Properties predicted by machine learning for possibly hypothetical materials (not simulated directly):

We ran ML-r²SCAN+U on a neutral O vacancy in Fe2Si2O7 in P21/c (O-rich) and found that its defect formation energy is 4.18 eV.
When CeCrCoB6 in Imm2, #44 is calculated with ML-DFT-r2SCAN, the estimated band gap is 0.00 eV.